# Predictions of a model fitted to DFT

ML-DFT-r2SCAN gives Tm₃NaN(110) surface in #221 a work function of 2.98 eV.